Cu2Ti2Se2F3 (space group #139) / ML-r2SCAN / reflectivity (650 nm) 29 %
CdZn2PbTe3S (space group #8) / ML-r2SCAN+rVV10 / cohesive energy E_c 2.8 eV/atom
GaSr2ZnO4F (space group #140) / ML-r2SCAN / valence band DOS mass 2.9 m_e
TiCrCuS4 (space group #91) / ML-r2SCAN / bandgap (r2SCAN, SOC not included) 0.2 eV